# A fitted model's guesses for real and hypothetical materials (not calculations)

When the (010) facet of Na2CdSe2 (Ibam) is calculated with ML-DFT-r2SCAN, the ionization potential is 4.96 eV.